Q: What does ML-r2SCAN+rVV10 give for gold(111) on top of aluminum nitride (11−20) (wurtzite structure) (remark: this method failed a lab check)?
A: The reversible work per unit area to separate the interface into two free surfaces is 1.45 J/m².

Task: estimate the ML-r2SCAN with HSE06's shift result for 58.7Ta₂O₅-41.3BaO glass (mol%) (remark: a learned potential made the glass; this method failed a lab check).
Answer: predicted optical band gap Eg from the Tauc plot 4.87 eV

Task: estimate the ML-r2SCAN with HSE06 band edges result for Ta on the Ti site in CaIn₂O₆Ti (R3) (Δμ at the growth limit of lowest defect ΔHf) (remark: further charges may be stable).
Answer: E_form (EF at midgap) -1.01 eV

Task: estimate the ML-HSE06 hybrid DFT result for Au₂BaS₄Ti (C222₁).
Answer: predicted VBM–CBM gap 1.57 eV

Q: What does ML-r2SCAN+rVV10 with HSE06 band edges give for Cmcm NbB(111) on Cmce KO(110), fit 3 (remark: this method failed a lab check)?
A: The electron injection barrier is 2.06 eV.

Task: estimate the ML-r2SCAN on a learned potential's paths result for migration of the Ge vacancy in Ge₂In (P-3) (path: the easiest).
Answer: diffusion barrier 0.41 eV

Task: estimate the ML-r2SCAN meta-GGA result for Al₄Si₆Zr₃ (10-12) (P-3m1).
Answer: work function 4.31 eV

Q: What does ML-r2SCAN+rVV10 give for a neutral Se vacancy in MnNbCrPb4Se6 (R-3m) (Se-rich)?
A: The ΔEf is 2.59 eV.

Task: estimate the ML-r2SCAN meta-GGA result for VW on amorphous HfO2 with 4.5 O/nm² between them (remark: a learned potential made the glass).
Answer: unrelaxed W_sep 3.41 J/m²

Q: What does ML-r2SCAN+rVV10 give for Sb₁₃Ge₈Se₇₅S₄ glass (remark: a learned potential made the glass)?
A: The formation energy is -0.05 eV atom⁻¹.

Task: estimate the ML-r2SCAN meta-GGA result for PtRh₂Zn₄ (111) (I4/mmm).
Answer: specific surface energy 1.63 J/m²

Q: What does ML-r2SCAN with HSE06's shift give for W₃₅Si₂₉Te₃₆ glass (remark: a learned potential made the glass; this method failed a lab check)?
A: The predicted optical band gap Eg from the Tauc plot is 1.60 eV.

Q: What does ML-HSE06 + spin-orbit coupling give for the InₓAl₁₋ₓSb (x = 0.1875)/Al₀.₃₇₅Ga₀.₆₂₅As₀.₅Sb₀.₅ heterojunction, strained to In₀.₈₇₅Al₀.₁₂₅As (001) (remark: this method failed a lab check)?
A: The valence band offset Ev(first layer) − Ev(second layer) is 0.13 eV.

Task: estimate the ML-r2SCAN meta-GGA result for CuFe₂Pd (Im-3).
Answer: ωp 5.93 eV

Q: What does ML-r2SCAN meta-GGA give for Be₅O₆Zn (C2/m) (300 K)?
A: The kL (no isotope scattering) is 27.0 W m⁻¹ K⁻¹.

Q: What does ML-r2SCAN meta-GGA give for CaIn deposited on a-HfO₂ (remark: a learned potential made the glass; this method failed a lab check)?
A: The effective work function is 3.28 eV.